{"formula": "TiNi₂Si₃", "sg": "Pnma", "xc": "ML-r2SCAN, quasi-harmonic to first order", "direction-averaged linear expansion coefficient αL(300 K) computed with the r2SCAN functional [ppm/°C]": 8.8}
{"formula": "BO₂", "sg": "C2/m", "xc": "ML-r2SCAN, quasi-harmonic to first order", "direction-averaged linear expansion coefficient αL(300 K) computed with the r2SCAN functional [ppm/°C]": 9.1}